# A fitted model's guesses for real and hypothetical materials (not calculations)

We ran ML-DFT (r2SCAN) on SrAc4ZnO8 [P-1] and found that its predicted ∂E_g/∂(ln V) is -1.38 eV.